Surrogate-model predictions

{"formula": "hexagonal TiSe (10-10) with a cubic TaC (100) overlayer", "xc": "surrogate r²SCAN+rVV10", "work of separation [J/m²]": 0.8}
{"formula": "cubic RhSi (100) with an orthorhombic Pt2Ge3 (201) overlayer", "xc": "surrogate r²SCAN+rVV10", "work of separation [J/m²]": 2.3}
{"formula": "CrB-type TaB (111) with a B1 TbTe (100) overlayer", "xc": "surrogate r²SCAN+rVV10", "work of separation [J/m²]": 1.9}
{"formula": "P63/mmc CrSb(0001) on P-6m2 LiPd(0001)", "xc": "surrogate r²SCAN+rVV10", "work of separation [J/m²]": 2.8}
{"formula": "orthorhombic Pd3Te2 (010) with a tetragonal HfSiS (001) overlayer", "xc": "surrogate r²SCAN+rVV10", "work of separation [J/m²]": 0.9}
{"formula": "hexagonal MoS2 (0001) with a hexagonal CuAlO2 (10-10) overlayer", "xc": "surrogate r²SCAN+rVV10", "work of separation [J/m²]": 0.4}
{"formula": "orthorhombic K2S3 (100) with a scheelite ZrGeO4 (001) overlayer", "xc": "surrogate r²SCAN+rVV10", "work of separation [J/m²]": 0.6}
{"formula": "orthorhombic CoAsS (120) with a hexagonal AuSn (10-10) overlayer", "xc": "surrogate r²SCAN+rVV10", "remark": "this method failed a lab check: work of separation", "work of separation [J/m²]": 1.3}